Machine-learning estimates, not calculations

* theta-Al2O3, silicon substituting for aluminum complexed with barium substituting for aluminum: estimated HSE binding energy (positive if they attract) (Ba_Al(0) + Si_Al(+1) → Ba_Al–Si_Al(+1)) 0.44 eV
* wurtzite GaN in P63mc, Te on N's site next to interstitial Ga: ML-estimated HSE binding energy (positive if they attract) (Te_N(+1) + Ga_i(+1) + e⁻ → Te_N–Ga_i(+1)) 0.07 eV
* 4H-SiC in P63mc, vacancy of C next to interstitial F: ML-HSE binding energy (positive if they attract) (v_C(+2) + F_i(+1) → v_C–F_i(+3)) 1.88 eV
* o-HfO2 in Pca21, tungsten substituting for hafnium complexed with tellurium substituting for oxygen: estimated HSE binding energy (positive if they attract) (Te_O(+6) + W_Hf(+2) → Te_O–W_Hf(+8)) -1.34 eV
* B4 ZnO, interstitial cobalt complexed with silver substituting for zinc: surrogate HSE binding energy (positive if they attract) (Ag_Zn(-1) + Co_i(+1) → Ag_Zn–Co_i(0)) 0.91 eV
* quartz (SiO2) in P3221, vacancy on the silicon sublattice complexed with nitrogen substituting for oxygen: estimated HSE binding energy (positive if they attract) (N_O(0) + v_Si(0) → N_O–v_Si(0)) 3.3 eV
* wurtzite AlN in P63mc, Zr on Al's site next to interstitial Cr: surrogate HSE binding energy (positive if they attract) (Zr_Al(+1) + Cr_i(+3) → Zr_Al–Cr_i(+4)) -1.44 eV